Learned estimates of DFT results for known or invented materials (not calculations)

## Ba5Sr5Te4Au2O4 (space group Imm2)
ML-r2SCAN meta-GGA results
estimated E_g: 0.10 eV

## Cd4HgTe2S3 (space group P21/m)
ML-GW (G₀W₀@r²SCAN) results
estimated E_g: 1.26 eV

## Mn3Zn2Fe6Rh3O20 (space group R-3m)
ML-r²SCAN+U results
incompressibility: 189 GPa

## Mg4SiGe2Pd2Pt3 (space group P-31c)
ML-r2SCAN meta-GGA results
plasma frequency: 4.78 eV

## a-Si0.7Ti0.15Al0.15O1.172N0.502
ML-r2SCAN meta-GGA results
remark: a learned potential made the glass
form. energy: -2.32 eV atom⁻¹

## P63/mmc C(0001) on P4/nmm CaHI(001)
ML-r²SCAN+rVV10 with HSE06 band edges results
remark: this method failed a lab check
E_c − E_F at the interface: 1.70 eV

## Ba12Ca2SnTe15 (space group C2221), tellurium vacancy migration, ion charge: -2, path: the easiest
ML-HSE06 on a learned potential's paths results
diffusion energy barrier: 1.61 eV

## Al2GaF9 (space group P21/c)
ML-r²SCAN+U results
G-modulus: 65 GPa

## GaBO3 (gallium borate) (space group R-3c)
ML-r²SCANh results
remark: without LO-TO splitting
ω_max(Γ): 1285 cm-1

## K3Tl(TeO3)2 (space group P3)
ML-PBE0 results
static dielectric constant ε_0: 10.1

## Ba2TaO3N (space group Cmcm)
ML-HSE06 hybrid DFT results
estimated E_g: 1.89 eV

## Nb5VW4(102) slab (space group P4/mmm)
ML-r²SCAN+rVV10 results
work function: 4.35 eV

## LaSc2Ni4(101) slab (space group P4/nmm)
ML-r2SCAN meta-GGA results
surface energy: 1.35 J/m2

## Hf16C15 (space group R-3m)
ML-r2SCAN meta-GGA results
G-modulus: 189 GPa

## FeSbO3(30-31) slab (space group P-6m2)
ML-r²SCAN+rVV10 results
IP: 5.55 eV

## Ti2CCl2/1L-ZrS3 junction
ML-r²SCAN+rVV10 results
unrelaxed work of separation W_sep: 0.28 J/m2

## Mg3Sb2As2P2 (space group P3121)
ML-r²SCAN+rVV10 results
effective mass (holes): 0.48 m0

## Hf2Si (space group I4/mcm), neutral Hf vacancy, Hf-rich
ML-DFT-LDA results
defect formation energy: 4.43 eV

## a-(BaO)0.698(Ga2O3)0.105(ZrO2)0.14(La2O3)0.058
ML-r²SCAN+rVV10 results
remark: a learned potential made the glass
Young's modulus: 51.7 GPa

## film of Cr5B3(101) on InSe(0001) [P-6m2]
ML-r²SCAN+rVV10 results
remark: this method failed a lab check
interface separation energy: 1.62 J/m2

## Cmcm Pd3S(001) on P63/mmc CrSb(10-10)
ML-r²SCAN+rVV10 results
remark: this method failed a lab check
interface separation energy: 2.30 J/m2

## Ni2In3 on InAlAs2(110)
ML-r²SCAN with HSE06 band edges results
remark: this method failed a lab check
E_c − E_F at the interface: 0.62 eV

## Si0.90625Ge0.0625Sn0.03125/Si0.03125Ge0.96875 on GaAs(001)
ML-HSE06 with spin–orbit coupling results
remark: this method failed a lab check
valence-band offset (Si0.90625Ge0.0625Sn0.03125 minus Si0.03125Ge0.96875): -0.50 eV

## LaSnO2N (space group P-3m1), (0001) surface
ML-r²SCAN+rVV10 results
IP: 4.93 eV

## Ho4Ir3 (space group R-3m)
ML-r2SCAN meta-GGA results
E_f: -0.96 eV atom⁻¹

## HfSiS/1L-SnO junction
ML-r²SCAN+rVV10 with HSE06 band edges results
remark: this method failed a lab check
E_c − E_F at the interface: 2.50 eV

## B4C(010) on ZnSiN2(100)
ML-r²SCAN+rVV10 with HSE06 band edges results
valence-band offset (B4C minus ZnSiN2): 1.31 eV

## a-Ba23Ag3Sb17Te57 (at.%)
ML-r²SCAN+rVV10 results
remark: a learned potential made the glass
energy of formation from the elements: -0.63 eV atom⁻¹

## UMoO6 (uranyl molybdate) (space group I4/mmm)
ML-r²SCANh results
ion-clamped dielectric constant: 3.95

## Ga2Te5 (space group P1), N on Te's site, in the growth that favours it most
ML-r²SCAN+rVV10 with HSE06 band edges results
remark: further charges may be stable
formation energy (E_F = E_g/2): 2.32 eV

## Pa3PO10 (space group C2/c)
ML-r2SCAN meta-GGA results
G-modulus: 54 GPa

## KAg2VO4 (space group C2/c)
ML-r2SCAN meta-GGA results
r2SCAN high-frequency relative permittivity: 4.19